Estimated by a model fitted to DFT

| compound | functional | remark | result |
|---|---|---|---|
| film of TaSb2(20-1) (C2/m) on TlF(100) (Pbcm) | ML-r2SCAN+rVV10 | this method failed a lab check: work of separation | separation work 0.39 J/m^2 |
| film of Ir(100) (Fm-3m) on Ir2P(110) (Fm-3m) | ML-r2SCAN+rVV10 | - | separation work 4.96 J/m^2 |
| P63/mmc Zr2InN(10-10) on P213 PtAl(110) | ML-r2SCAN+rVV10 | - | separation work 2.49 J/m^2 |
| film of ZrN(100) (Fm-3m) on SnO2(100) (P42/mnm) | ML-r2SCAN+rVV10 | this method failed a lab check: work of separation | separation work 2.54 J/m^2 |
| Pt(111)/fluorite-structured PbF2(110) | ML-r2SCAN+rVV10 | this method failed a lab check: a work of adhesion's change between two substrates | ideal work of separation (W_sep) 0.68 J/m^2 |
| film of Cu(111) (Fm-3m) on HfRu(100) (Pm-3m) | ML-r2SCAN+rVV10 | - | separation work 3.79 J/m^2 |
| film of AcOBr(001) (P4/nmm) on KMgF3(100) (Pm-3m) | ML-r2SCAN+rVV10 | - | separation work 0.25 J/m^2 |
| film of Pd20Te7(11-20) (R-3) on Ni2Si(100) (Pnma) | ML-r2SCAN+rVV10 | - | separation work 3.12 J/m^2 |
| film of Au(111) (Fm-3m) on CuPN2(100) (I-42d) | ML-r2SCAN+rVV10 | this method failed a lab check: work of separation | separation work 1.8 J/m^2 |
| Fm-3m MgS(100) on P4/nmm WO3(001) | ML-r2SCAN+rVV10 | - | separation work 0.55 J/m^2 |
| R-3c LaCuO3(11-20) on F-43m CuBr(110) | ML-r2SCAN+rVV10 | this method failed a lab check: work of separation | separation work 0.94 J/m^2 |
| film of Mo(110) (Im-3m) on CaMg2Bi2(0001) (P-3m1) | ML-r2SCAN+rVV10 | this method failed a lab check: work of separation | separation work 1.89 J/m^2 |